Output of a DFT surrogate for possibly hypothetical materials (not simulated directly).

Within ML-DFT-r2SCAN, the (100) surface of cubic ordered Ca$_{0.25}$Sr$_{0.75}$O (P$\bar{4}$3m) is found to have a surface energy per unit area of 0.68 J m⁻².
Within ML-DFT-r2SCAN, the (001) surface of tetragonal BaCu$_{2}$Te$_{2}$ (I4/mmm) is found to have a surface energy per unit area of 0.46 J m⁻².
Within ML-r2SCAN+rVV10, the (100) surface of orthorhombic KHg$_{2}$InTe$_{4}$ (Pmn2$_{1}$) is found to have a surface energy per unit area of 0.25 J m⁻².
Within ML-DFT-PBEsol, the (103) surface of tetragonal BaGa$_{3}$Ge (I4mm) is found to have a surface energy per unit area of 0.70 J m⁻².
The (112) surface of Ba6Rh2O8(O2) (I4/m) was studied in ML-DFT-r2SCAN, where its surface energy per unit area equals 0.72 J m⁻².
The (110) surface of cubic TiSc$_{3}$ (Pm$\bar{3}$m) was studied in ML-DFT-r2SCAN, where its surface energy per unit area equals 1.37 J m⁻².
Within ML-DFT-r2SCAN, the (001) surface of tetragonal RbCa$_{4}$O$_{4}$F (I4/m) is found to have a surface energy per unit area of 0.45 J m⁻².
Within ML-DFT-PBEsol, the (111) surface of cubic YLa$_{3}$O$_{6}$ (Ia$\bar{3}$) is found to have a surface energy per unit area of 0.74 J m⁻².